Surrogate-model predictions

1. CuAu-I ordered InGaAs2 [P-4m2], interstitial Cu atom paired with substitutional Be on the In site at nearest-neighbour distance, an ordered alloy: ML-predicted HSE06 binding energy (positive if they attract) (Fermi level at the valence band's top) 0.47 eV
2. 4H-SiC [P63mc], interstitial K beside Ti on the Si site: ML-HSE06 defect-pair binding energy for Ti_Si(0) + K_i(+1) → Ti_Si–K_i(+1) 0.39 eV
3. α-quartz SiO2, Na atom at an interstitial site paired with a Si interstitial: ML-HSE06 binding energy (positive if they attract) (Na_i(+1) + Si_i(+2) → Na_i–Si_i(+3)) -1.74 eV
4. wurtzite GaN [P63mc], Li_Ga-Cu_i complex: ML-predicted HSE06 binding energy (positive if they attract) (between neutral defects) 5.53 eV
5. monoclinic HfO2, complex of an Al atom occupying a Hf site and Sr at a Hf site: estimated HSE06 energy gain upon Al_Hf(-1) + Sr_Hf(0) → Al_Hf–Sr_Hf(-1) 1.77 eV
6. InGaZnO4 [P2/m], Ca_Ga-S_O complex, an ordered alloy: ML-predicted HSE06 binding energy when E_F lies at the conduction band's bottom -0.06 eV
7. monoclinic ZrO2 [P21/c], Nb occupying one Zr site and substitutional Mg on the Zr site on neighbouring sites: ML-predicted HSE06 binding energy when E_F lies at the host's own trapped hole's level -0.03 eV
8. θ-Al2O3 [C2/m], Hf on Al's site next to Nb on Al's site: estimated HSE06 binding energy of the complex formed via Hf_Al(-1) + Nb_Al(-1) → Hf_Al–Nb_Al(-2) 0.84 eV
9. zinc-blende BN, nearest-neighbour configuration of a single Ba atom replacing B and C occupying one B site: surrogate HSE06 pair binding energy (Ba_B(+1) + C_B(+1) → Ba_B–C_B(+2)) 0.25 eV
10. hafnon, HfSiO4, complex of Mg at a site normally held by Hf and Al at a site normally held by Hf at nearest-neighbour separation: estimated HSE06 binding energy for E_F pinned at mid-gap -0.54 eV
11. B4 ZnO, N replacing an O atom paired with S on the O site: estimated HSE06 charge-conserving binding energy for N_O(0) + S_O(0) → N_O–S_O(0) 0.19 eV
12. bixbyite In2O3, calcium atom occupying an indium site next to zirconium substituting for indium: ML-HSE06 binding energy (positive if they attract) (Ca_In(-1) + Zr_In(+1) → Ca_In–Zr_In(0)) 0.54 eV